Surrogate-model predictions for materials that may not exist.

With ML-r²SCAN+rVV10, we obtain for WC-ended W2C(110) (ζ-Fe2N structure) covered by Ag(001) (remark: this method failed a lab check) a work of separation of 2.44 J/m^2.
Calculations on a (10-10) slab of ScN (space group P6_3mc, no. 186) with an ML model of the study of adsorption in HSE06+D4 (starting from r²SCAN's structures) yield a H adsorption energy (HSE06+D4) of -0.42 eV.